Learned estimates of DFT results for known or invented materials (not simulated directly).

When the a-SiO₂/a-HfO₂ interface with P–Mo oxide interlayer (cation ratio 75:25) is calculated with ML-DFT (r2SCAN) (remark: a learned potential made the glass; this method failed a lab check; the HfO2 is largely crystalline), the threshold voltage shift ΔVth is -0.457 V.
When the NbC (100)–ML HfS₂ interface is calculated with ML-r2SCAN+rVV10, the work of separation without relaxation is 0.94 J/m².
When the (100) surface of aluminum oxyfluoride (AlOF) in Pnma, #62 is calculated with ML-DFT (r2SCAN), the E_vac − E_VBM is 8.15 eV.
We ran ML-r2SCAN+rVV10 with HSE06 band edges on the Tl (101̄0)–ML HfSe₂ interface (remark: this method failed a lab check) and found that its n-SBH is 0.18 eV.
When melt-quenched amorphous Si₂₄Ge₈Sb₇Ga₅₄Se₇ is calculated with ML-hybrid DFT (HSE06) (remark: a learned potential made the glass), the estimated band gap excluding tail states is 1.81 eV.
We ran ML-r2SCAN+U, with HSE06's ε∞ on UTh₂Sm₂O₁₀ in R3̄m, #166 and found that its static k value is 19.9.
When AuSn (101̄1) [P6₃/mmc] on top of SiC₂N₄ (111) [Pn3̄m] is calculated with ML-r2SCAN+rVV10 with HSE06 band edges (remark: this method failed a lab check), the n-SBH is 3.17 eV.
When V₂HfSrO₈ in C2/m, #12 is calculated with ML-DFT (r2SCAN), the static k value is 13.8.
We ran ML-DFT (r2SCAN) on Nd2O3 in Cmcm and found that its static k value is 26.1.
When TaSr₄B₂F₁₉ in R3̄, #148 is calculated with ML-r2SCAN+rVV10, the effective hole mass is 21.9 m₀.
When a (100)-oriented SGeHf surface in P4/nmm, #129 is calculated with ML-DFT (r2SCAN), the work function φ is 4.48 eV.
We ran ML-DFT (r2SCAN) on largely disordered Zr₃Ca on top of a-Al₂O₃, interfacial oxygen 2 nm⁻² (remark: a learned potential made the glass) and found that its ideal work of separation with unrelaxed surfaces is 3.77 J/m².
We ran ML-DFT (r2SCAN) on HfOs on amorphous HfSiO4 (remark: a learned potential made the glass; this method failed a lab check) and found that its effective work function of the metal on the dielectric is 4.05 eV.
We ran ML-DFT (r2SCAN) on largely disordered NbPb on top of a-Al₂O₃ (remark: a learned potential made the glass; this method failed a lab check) and found that its effective work function of the metal on the dielectric is 4.19 eV.
When LaOs₂ on a ZnTe (001) substrate is calculated with ML-DFT (r2SCAN), the interfacial energy γ is -0.90 J/m².
We ran ML-r2SCAN+rVV10 on a (121)-oriented GaNa₃As₂ surface in Ibam, #72 and found that its surface formation energy is 0.49 J/m².
When SnCuCl₃ in R3c, #161 is calculated with ML-r2SCAN+rVV10, the estimated bandgap is 2.24 eV.
When a (401̄)-oriented AlGa₄BeZn₆ surface in C2/m, #12 is calculated with ML-DFT (r2SCAN), the surface formation energy is 0.64 J/m².
When LiAsN₂ in Pna2₁, #33 is calculated with ML-DFT (r2SCAN), the static k value is 8.3.
When a (001)-oriented Co₅B₂P surface in I4/mcm, #140 is calculated with ML-BEEF-vdW, on RPBE's structures, the adsorption energy ΔE_N calculated with the BEEF-vdW functional is -0.46 eV.
When TlLiCl₄ in C2/m, #12 is calculated with ML-r2SCAN+rVV10, the heat of formation is -1.33 eV per atom.
We ran ML-DFT (r2SCAN) on Ag₅Mg₂Si in I4/mmm, #139 and found that its estimated bandgap is 0.00 eV.
When SrRb₆Cl₈ in R3̄, #148 is calculated with ML-r2SCAN+rVV10, the heat of formation is -2.38 eV per atom.
When LaZn on a GaSb (001) substrate is calculated with ML-r2SCAN with HSE06 band edges (remark: this method failed a lab check), the n-SBH is 0.04 eV.